# Output of a DFT surrogate for materials that may not exist

We ran ML-DFT (r2SCAN) on Co₅MnSe₈ (space group F-43m) and found that its estimated band gap is 0.13 eV.